Task: estimate the ML-r2SCAN+U result for VZr2O6 (P42/mnm).
Answer: logarithmic volume derivative of the magnetic moment 0.61

Q: What does ML-r2SCAN+rVV10 give for CoSc2As (Pmmn, no. 59)?
A: The logarithmic volume derivative of the magnetic moment is 2.39.

Task: estimate the ML-r²SCAN result for TiCrIr2C2 (P-62m).
Answer: logarithmic volume derivative of the magnetic moment 2.66

Task: estimate the ML-r²SCAN result for Ba7BiFe12 (R-3).
Answer: logarithmic volume derivative of the magnetic moment 0.39

Q: What does ML-r²SCAN give for PdMn8Nb3 (P3m1, no. 156)?
A: The logarithmic volume derivative of the magnetic moment is 1.76.

Q: What does ML-r²SCAN give for NiTl2ScC (P4/mmm, no. 123)?
A: The logarithmic volume derivative of the magnetic moment is 3.42.

Task: estimate the ML-r2SCAN+rVV10 result for Ca21Co4H26C12N16 (C2/c, no. 15).
Answer: logarithmic volume derivative of the magnetic moment 0.24

Task: estimate the ML-r2SCAN+U result for Cu2GeO4 (Imma).
Answer: logarithmic volume derivative of the magnetic moment 0.10

Q: What does ML-r²SCAN give for Fe4MnZn4 (I4/mmm)?
A: The logarithmic volume derivative of the magnetic moment is 0.63.

Q: What does ML-r²SCAN give for V3Ti3Te2 (R32, no. 155)?
A: The logarithmic volume derivative of the magnetic moment is 6.36.

Task: estimate the ML-r²SCAN result for MnZnS2 (P3m1, no. 156).
Answer: logarithmic volume derivative of the magnetic moment 0.17

Task: estimate the ML-r²SCAN result for Gd2YCo2Si3 (C2/m).
Answer: logarithmic volume derivative of the magnetic moment 0.20

Task: estimate the ML-r²SCAN result for GaCuLaBaO5 (Cc, no. 9).
Answer: logarithmic volume derivative of the magnetic moment 0.16

Q: What does ML-r²SCAN give for Ga2Ir4PdCo (P4/mmm, no. 123)?
A: The logarithmic volume derivative of the magnetic moment is 0.69.

Q: What does ML-r2SCAN+rVV10 give for Mn2Ti6SiTe6Se12 (I4/mmm, no. 139)?
A: The logarithmic volume derivative of the magnetic moment is 0.36.

Q: What does ML-r²SCAN give for FeCo3Mg4 (P4/mmm)?
A: The logarithmic volume derivative of the magnetic moment is 0.80.

Task: estimate the ML-r²SCAN result for ZnCuCoNb (F-43m, no. 216).
Answer: logarithmic volume derivative of the magnetic moment 1.47

Task: estimate the ML-r²SCAN result for CrCu2GeS4 (I-42m, no. 121).
Answer: logarithmic volume derivative of the magnetic moment 0.36

Task: estimate the ML-r2SCAN+rVV10 result for CrAuLaTe3 (I4/mmm, no. 139).
Answer: logarithmic volume derivative of the magnetic moment 0.30

Task: estimate the ML-r2SCAN+rVV10 result for MoSe3 (P21/m, no. 11).
Answer: logarithmic volume derivative of the magnetic moment 1.28

Q: What does ML-r²SCAN give for Zn4PdNi3 (P4/mmm, no. 123)?
A: The logarithmic volume derivative of the magnetic moment is 3.91.

Task: estimate the ML-r²SCAN result for La2Ga9Co6Sn (P-6m2).
Answer: logarithmic volume derivative of the magnetic moment 2.41

Task: estimate the ML-r²SCAN result for WNi2 (Immm).
Answer: logarithmic volume derivative of the magnetic moment 5.56

Task: estimate the ML-r2SCAN+rVV10 result for CoCa6Sb2 (P-62m, no. 189).
Answer: logarithmic volume derivative of the magnetic moment 0.58

Task: estimate the ML-r²SCAN result for InRuCoCr (F-43m, no. 216).
Answer: logarithmic volume derivative of the magnetic moment 1.50

Task: estimate the ML-r²SCAN result for Mg2Cu (I4/mmm, no. 139).
Answer: logarithmic volume derivative of the magnetic moment 0.40

Task: estimate the ML-r²SCAN result for Fe3Ag4CaF12 (P1, no. 1).
Answer: logarithmic volume derivative of the magnetic moment 0.00

Task: estimate the ML-r²SCAN result for Y4HfSc3Cu4Ag4 (P63mc).
Answer: logarithmic volume derivative of the magnetic moment 0.80

Task: estimate the ML-r2SCAN+rVV10 result for Mg2In6CoSn4 (Fmmm).
Answer: logarithmic volume derivative of the magnetic moment 2.93

Q: What does ML-r2SCAN+U give for Ni4Cu3GdO12 (Im-3, no. 204)?
A: The logarithmic volume derivative of the magnetic moment is 0.68.

Q: What does ML-r2SCAN+U give for MnCaSrGeO6 (Fd-3m, no. 227)?
A: The logarithmic volume derivative of the magnetic moment is 0.58.

Task: estimate the ML-r2SCAN+U result for B2CoSnO6 (C2/m, no. 12).
Answer: logarithmic volume derivative of the magnetic moment 0.01